A fitted model's guesses for known or invented materials

We ran ML-r2SCANh on AuScS2 [P42/mcm] and found that its formation energy per atom is -1.3 eV per atom.